Machine-learning estimates, not calculations

rutile TiO2, (O_i–C_Ti) defect complex | ML-estimated HSE06 hybrid DFT (remark: shallow levels aren't counted) | (0/−2) transition level above the valence band 1.86 eV
Si, (Mg_Si–As_Si) defect complex | ML-predicted HSE06 hybrid DFT (remark: shallow levels aren't counted) | (0/−1) acceptor level above the valence band 0.33 eV